Neither calculated nor measured, every value below is a machine-learned model's estimate of what the named method would find. Some random noise has been added.

With estimated r2SCAN, the segregation energy per atom (most stable interface position minus a position inside the semiconductor) for Mo at an interstitial site placed at the EuSi2-on-Si(001) interface (remark: an idealized interface) is about -3.8 eV.
For the interstitial binding energy (relative to the existing neutral cluster and a distant neutral interstitial, positive if bound) for the complex formed when one H atom in an interstitial position joins the vacancy-dopant cluster C3V in Si (Fd-3m), the estimated HSE06 value is 3.11 eV.
The estimated HSE06 data give the pair binding strength (energy by which the neutral pair lies below its separate neutral constituents) for a defect pair in monolayer MoTe2 with a single N adatom next to one vanadium atom adsorbed on the sheet as 1.4 eV.
Property: interstitial-to-cluster binding energy; system: Si containing a single Li interstitial attached to the dopant-decorated vacancy SnV (remark: all defects neutral); estimated HSE06 value: about 1.3 eV.
